Estimated by a model fitted to DFT

formula & symmetry & system & functional & remark & result \\
\hline
4H-SiC & P63mc & Pd on C's site next to a vacancy of C & ML-predicted HSE06 & - & neutral binding energy 2.85 eV \\
α-GaN & - & C on the Ga sublattice and one Zr atom in place of a host Ga atom side by side & ML-HSE06 & - & binding energy (positive if they attract) (between neutral defects) 0.79 eV \\
θ-Al2O3 & - & Zn on the Al site paired with a V_O vacancy & ML-predicted HSE06 & - & pair binding energy for a Fermi level at mid-gap 1.78 eV \\
SrTiO3 & I4/mcm & -1 state of H on interstitial sites, tetragonal & ML-estimated HSE06 & - & kinetic barrier to long-range diffusion 0.92 eV \\
sinoite (Si2N2O) & - & substitutional Al on the Si site adjacent to Fe on the Si sublattice & ML-predicted HSE06 & - & binding energy at E_F = mid-gap -0.65 eV \\
α-quartz SiO2 & - & one S atom in place of a host O atom as a nearest neighbour of Hf substituting for Si & ML-predicted HSE06 & shallow levels aren't counted & position of the +1/0 level above the VBM 2.15 eV \\
SnO2 & P42/mnm & 0 state of Fe_Sn + V_Sn complex, rutile & ML-predicted r2SCAN & - & energy barrier for diffusion (excluding formation) 3.44 eV \\
monoclinic HfO2 & - & one Ta atom in place of a host Hf atom directly beside the Mn interstitial & ML-predicted HSE06 & shallow levels aren't counted & position of the +5/+4 level above the VBM 1.19 eV \\
zinc-blende ZnSe & F-43m & Ca_Zn substitution next to an extra, interstitial Cu atom & estimated HSE06 & - & binding energy of the pair in charge state +1 0.21 eV \\
diamond cubic Si & Fd-3m & complex of selenium at a silicon site and a manganese atom at an interstitial site & ML-estimated HSE06 & - & energy gain upon Se_Si(+1) + Mn_i(+1) → Se_Si–Mn_i(+2) 0.42 eV \\
wurtzite AlN & P63mc & nearest-neighbour pair of one Be atom in place of a host Al atom and Sn occupying one Al site & ML-predicted HSE06 & - & binding energy for Be_Al(0) + Sn_Al(+1) → Be_Al–Sn_Al(+1) 0.14 eV \\
A-La2O3 & - & C-on-O substitution in the first coordination shell of one Sr atom in place of a host La atom & ML-estimated HSE06 & - & energy gain upon C_O(+2) + Sr_La(-1) → C_O–Sr_La(+1) 0.57 eV \\
HfZrO4 & Pc & complex of lithium in place of one zirconium atom and an oxygen interstitial, an ordered alloy & ML-HSE06 & shallow levels aren't counted & +1/0 level, VBM-referenced 1.18 eV \\
monoclinic ZrO2 & P21/c & nearest-neighbour pair of an empty O lattice site and S on the O sublattice & ML-predicted HSE06 & shallow levels aren't counted & transition level above valence band (-1/-2) 5.13 eV \\
zinc-blende ZnS & F-43m & Na at a site normally held by Zn directly beside Nb on the Zn sublattice & ML-predicted HSE06 & - & binding energy (attraction positive) for Na_Zn(-1) + Nb_Zn(+1) → Na_Zn–Nb_Zn(0) 0.51 eV \\
2H-MoS2 & P63/mmc & nearest-neighbour pair of one H atom in an interstitial position and Si occupying one S site & estimated HSE06 & - & binding energy with pair and constituents neutral 1.72 eV \\
zinc-blende GaAs & - & extra Fe atom between lattice sites in the first coordination shell of Y at a site normally held by Ga & ML-HSE06 & - & charge-conserving binding energy for Y_Ga(0) + Fe_i(0) → Y_Ga–Fe_i(0) 0.17 eV \\
h-BN & - & In_B-Nb_B complex & ML-HSE06 & - & binding energy (positive if they attract) (In_B(0) + Nb_B(+2) → In_B–Nb_B(+2)) 0.58 eV \\
bixbyite Y2O3 & - & Al on Y's site next to Mg on Y's site & ML-HSE06 & - & stabilization energy of the pair in Al_Y(0) + Mg_Y(0) → Al_Y–Mg_Y(0) 0.56 eV \\
ZrN & - & Ru substituting N and migrating via a N vacancy, rock-salt & estimated r2SCAN & - & hopping barrier for long-range diffusion 3.95 eV \\
monoclinic Ga2O3 & - & Ca substituting for Ga with the K interstitial as its nearest neighbour & ML-predicted HSE06 & - & binding energy (Fermi level at the host's own trapped hole's level) 0.13 eV \\
wurtzite ZnO & - & Cl_O-Mo_Zn complex & ML-estimated HSE06 & shallow levels aren't counted & transition level above valence band (+3/+2) 1.24 eV \\
CuAu-I ordered InGaAs2 & - & Ag on In's site next to Li on Ga's site, an ordered alloy & ML-predicted HSE06 & shallow levels aren't counted & ε(0/-1) referenced to the valence band edge 0.16 eV \\
diamond & - & beryllium on the carbon site paired with a Ru_C substitution & ML-predicted HSE06 & shallow levels aren't counted & 0/-1 level, VBM-referenced 3.94 eV \\
cubic Sc2O3 & - & complex of Cl substituting for O and a Na_i interstitial & estimated HSE06 & - & binding energy for Cl_O(+1) + Na_i(+1) → Cl_O–Na_i(+2) -0.08 eV \\
rutile GeO2 & P42/mnm & F_O substitutional defect directly beside Na occupying one Ge site & surrogate HSE06 & - & energy gain upon F_O(+1) + Na_Ge(-1) → F_O–Na_Ge(0) 1.49 eV \\
rhombohedral perovskite LaAlO3 & - & 1NN complex of Ti occupying one Al site with substitutional C on the La site & ML-predicted HSE06 & shallow levels aren't counted & +3/+2 charge-state transition energy above the VBM 0.23 eV \\
ZrSiO4 & I41/amd & nearest-neighbor pair of P at a Si site and a K atom occupying a Si site & ML-HSE06 & - & binding energy (positive if they attract) (K_Si(-2) + P_Si(+1) → K_Si–P_Si(-1)) 0.98 eV \\
garnet Y3Al5O12 & - & interstitially diffusing Te in charge state 0 & ML-predicted HSE06 & - & migration barrier 0.62 eV \\
zinc-blende CdTe & - & Ni_i defect paired with As on the Te sublattice at nearest-neighbour distance & ML-HSE06 & shallow levels aren't counted & transition level below conduction band (+1/0) 0.83 eV \\
LiTaO3 & - & interstitial Pt atom carrying total charge 0, rhombohedral & ML-HSE06 & - & migration energy 1.25 eV \\
beta-Si3N4 & P63/m & P occupying one Si site adjacent to Re occupying one Si site & ML-predicted HSE06 & - & reaction energy gain for P_Si(-1) + Re_Si(0) → P_Si–Re_Si(-1) 1.12 eV \\